Estimated by a model fitted to DFT

* wurtzite aluminum nitride in P6₃mc, no. 186, substitutional scandium on the aluminum site adjacent to a vanadium interstitial: surrogate hybrid DFT (HSE06) pairing energy (positive if bound) for Sc(Al) (q = 0) + vanadiumᵢ (q = +3) ⇌ (Sc(Al)-vanadiumᵢ) (q = +3) 0.17 eV
* alpha-Al2O3 in R-3c, complex of substitutional gallium on the oxygen sublattice and substitutional tellurium on the oxygen sublattice: surrogate HSE06 stabilization energy of the pair in Ga_O(+3) + Te_O(0) → Ga_O–Te_O(+3) 1.73 eV
* diamond, S_C-N_i pair: ML-predicted HSE06 pair binding energy at total charge 0 3.22 eV
* monoclinic HfO2 in P21/c, one N atom in an interstitial position in the first coordination shell of La occupying one Hf site: ML-HSE06 complex binding energy, La_Hf(-1) + N_i(+3) → La_Hf–N_i(+2) 1.22 eV
* bixbyite In2O3 in Ia-3, B substituting for In with substitutional Ag on the In site as its nearest neighbour: ML-estimated HSE06 reaction energy gain for Ag_In(0) + B_In(0) → Ag_In–B_In(0) 0.6 eV
* 4H-SiC, Fe at a Si site next to Si in place of one C atom: ML-estimated HSE06 binding energy, neutral complex from neutral partners 1.21 eV
* tetragonal GeO2, B_Ge-Sr_Ge complex: surrogate HSE06 pair binding energy (B_Ge(0) + Sr_Ge(0) → B_Ge–Sr_Ge(0)) 1.87 eV
* diamond-cubic Ge in Fd-3m, Si_Ge-Be_i pair: estimated HSE06 defect-pair binding energy for Si_Ge(0) + Be_i(+2) → Si_Ge–Be_i(+2) -0.03 eV
* α-quartz SiO2, F_O-Cu_i pair: surrogate HSE06 binding energy of the pair in charge state +2 -1.06 eV
* cubic BN, Cl replacing a N atom paired with a Cr_i interstitial: surrogate HSE06 binding energy for E_F pinned at mid-gap -0.91 eV
* orthorhombic Si2N2O, S-on-O substitution and Zr on the Si sublattice side by side: ML-HSE06 binding energy (positive if they attract) (S_O(0) + Zr_Si(-1) → S_O–Zr_Si(-1)) 0.65 eV
* alpha-BeO, N_O-Zr_Be pair: estimated HSE06 stabilization energy of the pair in N_O(-1) + Zr_Be(+1) → N_O–Zr_Be(0) 1.45 eV
* β-gallium sesquioxide, complex formed by a Sn-for-Ga substitution and the vanadium interstitial: surrogate DFT-HSE06 binding energy E_b (energy released on pairing) for (Sn_Ga–vanadium_i)• formed from Sn_Ga• + vanadium_i× 0.07 eV
* InGaZnO4 in P2/m, S_O-V_Ga pair, an ordered alloy: ML-estimated HSE06 binding energy of the complex formed via S_O(0) + v_Ga(0) → S_O–v_Ga(0) 3.66 eV
* diamond cubic Si, Bi-on-Si substitution in the first coordination shell of one Cr atom in an interstitial position: ML-HSE06 binding energy for Bi_Si(+1) + Cr_i(+1) → Bi_Si–Cr_i(+2) -0.31 eV
* antiferrodistortive SrTiO3, Cl_O-Mg_Ti complex: ML-predicted HSE06 binding energy (positive if they attract) (Cl_O(+1) + Mg_Ti(0) → Cl_O–Mg_Ti(+1)) 0.35 eV
* zinc-blende AlAs, magnesium at an aluminum site beside beryllium replacing an aluminum atom: estimated HSE06 Fermi-level-dependent binding energy at the conduction band's bottom -0.35 eV
* zinc-blende InP in F-43m, B on In's site next to Sn on In's site: ML-estimated HSE06 binding energy (positive if they attract) (between neutral defects) -0.03 eV
* monoclinic ZrO2, substitutional Sr on the Zr site and a single W atom replacing Zr side by side: estimated HSE06 charge-neutral pair binding energy 4.99 eV
* hexagonal GaN, manganese at a gallium site next to a chromium interstitial: ML-estimated HSE06 binding energy of the +1 complex 1.91 eV
* rutile SnO2 in P42/mnm, Co_i-Sn_i pair: ML-predicted HSE06 energy lowering upon pairing, Co_i(+2) + Sn_i(+4) → Co_i–Sn_i(+6) -2.31 eV
* β-Si3N4, H at an interstitial site immediately neighbouring the Li interstitial: ML-estimated HSE06 binding energy (positive if they attract) (H_i(+1) + Li_i(+1) → H_i–Li_i(+2)) -0.59 eV
* CuAu-I ordered InGaAs2 in P-4m2, Be on In's site next to interstitial vanadium (V, which isn't a vacancy), an ordered alloy: ML-predicted hybrid DFT (HSE06) binding energy (positive if they attract) (Be_In(-1) + vanadium_i(+2) → Be_In–vanadium_i(+1)) 0.94 eV
* SiGe, ordered as zinc blende (the real alloy is random), complex of substitutional Al on the Ge sublattice and a F interstitial: ML-estimated HSE06 reaction energy gain for Al_Ge(-1) + F_i(+1) → Al_Ge–F_i(0) 1.06 eV